Rough figures, taken from calculations and perturbed at random

Q: What does approximate HSE06 give for the Ga_Al-Ga_Al pair in theta-Al2O3?
A: The binding energy (positive if they attract) (between neutral defects) is 0.24 eV.

Task: estimate the approximate r2SCAN result for the Nb_Hf-V_Hf pair in the -3 charge state in HfO2 (P21/c) (monoclinic).
Answer: migration barrier (along [0 0 1]) 3.03 eV

Task: estimate the approximate HSE06 result for interstitial H next to interstitial H in HfZrO4 (Pc) (an ordered alloy).
Answer: position of the 0/-2 level above the VBM 3.46 eV

Task: estimate the approximate HSE06 result for the F_O substitutional defect and one N atom in place of a host O atom on neighbouring sites in β-Ga2O3.
Answer: binding energy (positive if they attract) (Fermi level at the conduction band's bottom) 0.77 eV